Surrogate-model predictions

formula & functional & remark & result \\
\hline
hexagonal Pt₂B(0001) on top of tetragonal CrO₂(101) & ML-estimated r2SCAN+rVV10 & - & ideal work of separation (W_sep) 2.03 J m⁻² \\
Im-3m Cr(100) on R-3m Ba3Nb2O8(0001) & ML-estimated r2SCAN+rVV10 & this method failed a lab check: work of separation & ideal work of separation (W_sep) 0.46 J m⁻² \\
MoSi2-type TaNi₂(001) on top of hexagonal WN(0001) & ML-estimated r2SCAN+rVV10 & - & ideal work of separation (W_sep) 5.73 J m⁻² \\
R-3m PtCoO2(0001) on Pm-3m SrHg(100) & ML-estimated r2SCAN+rVV10 & - & ideal work of separation (W_sep) 4.6 J m⁻² \\
I4/mcm CoSn2(101) on Fm-3m Rh(111) & ML-estimated r2SCAN+rVV10 & - & ideal work of separation (W_sep) 3.19 J m⁻² \\
B2 TiRe(110) on top of monoclinic BiSe₂(100) & ML-estimated r2SCAN+rVV10 & this method failed a lab check: work of separation & ideal work of separation (W_sep) 3.16 J m⁻² \\
Cu(001) on OsB2(110) (ruthenium diboride structure) & ML-estimated r2SCAN+rVV10 & this method has passed no lab check, and failed one on pairs that react & separation work 3.45 J m⁻² \\
hexagonal WC(112̄0) on top of orthorhombic Ge₂ON₂(110) & ML-estimated r2SCAN+rVV10 & this method failed a lab check: work of separation & ideal work of separation (W_sep) 3.41 J m⁻² \\